Calculated results with some random noise added

compound & system & method & remark & result \\
\hline
β-Ga2O3 & substitutional Cl on the O site with the Zr-on-Ga substitution as its nearest neighbour & approximate HSE06 & the host may rearrange around Cl_O–Zr_Ga(0); at or just beyond a band edge in HSE06 & +2/0 transition level relative to the CBM (downward) 0.05 eV \\
wurtzite GaN & C_N-F_i complex & approximate HSE06 & C_N–F_i(+1) can rearrange into a lower defect; the host may rearrange around C_N–F_i(+1); C_N–F_i can rearrange into a lower defect & +1/0 transition level relative to the CBM (downward) 2.3 eV \\